These calculated values have been blurred a little, so none is exact

At the approximate HSE06 level, the C-O pair (C_B–O_N) in hexagonal boron nitride shows a binding energy Eb (positive = bound) for C_B^{×} + O_N^{•} ⇌ (C_B–O_N)^{•} of -0.82 eV. At the approximate HSE06 level, interstitial Cl (Cl_i) diffusion in tetragonal strontium titanium trioxide (charge state -1) shows a barrier to long-range migration in three dimensions of 1.85 eV. According to approximate HSE06, the N-Y pair (N_O–Y_Al) in α-aluminum(III) oxide (remark: N_O–Y_Al(+4) may not be converged; the host may rearrange around N_O–Y_Al(+4)) has a binding energy Eb (positive = bound) for N_O^{•••} + Y_Al^{•} ⇌ (N_O–Y_Al)^{••••} of 0.74 eV. According to approximate HSE06, Cd on Ga's site next to interstitial Be in wurtzite GaN [P63mc] has a binding energy Eb (positive = bound) for neutral defects of 4.26 eV. At the approximate HSE06 level, the C-vacancy pair (C_O–V_O) in m-zirconium(IV) oxide shows a binding energy Eb (positive = bound) for C_O′′ + V_O^{••} ⇌ (C_O–V_O)^{×} of 1.79 eV. At the approximate HSE06 level, the Hf-H pair (Hf_Al–H_i) in wurtzite aluminium nitride [P63mc] shows a transition level (+2/0) above Ev of 2.49 eV. At the approximate HSE06 level, the Al-Ta pair (Al_Hf–Ta_Hf) in ordered Hf0.5Zr0.5O2 [Pc] (ordered alloy structure) shows a binding energy Eb (positive = bound) for Al_Hf^{×} + Ta_Hf^{•} ⇌ (Al_Hf–Ta_Hf)^{•} of 0.23 eV. According to approximate HSE06, the N-N pair (N_O–N_O) in rhombohedral perovskite lanthanum aluminium oxide has a transition level (0/-2) above Ev of 2.63 eV. According to approximate HSE06, the C-C pair (C_Si–C_Si) in diamond cubic elemental silicon has a binding energy Eb (positive = bound) for C_Si^{×} + C_Si^{×} + 2 e⁻ ⇌ (C_Si–C_Si)′′ of -1.12 eV. According to approximate HSE06, the Sn-Ti pair (Sn_Hf–Ti_Hf) in monoclinic hafnium(IV) oxide [P21/c] has a binding energy Eb (positive = bound) for Sn_Hf^{×} + Ti_Hf′ ⇌ (Sn_Hf–Ti_Hf)′ of -0.19 eV. At the approximate HSE06 level, B on Mg's site next to N on O's site in MgO [Fm-3m] shows a binding energy Eb (positive = bound) for neutral defects of 5.61 eV. According to approximate HSE06, N on O's site next to Sn on Ga's site in InGaZnO4 [P2/m] (an ordered alloy) has a binding energy Eb (positive = bound) for N_O′ + Sn_Ga^{•} ⇌ (N_O–Sn_Ga)^{×} of 0.49 eV.